# A fitted model's guesses for materials that may not exist (not calculations)

The (112) facet of Ga₄ZnCdSi₂As₈ in No. 81 was studied in ML-r2SCAN+rVV10, where its surface energy per unit area equals 0.84 J m-2.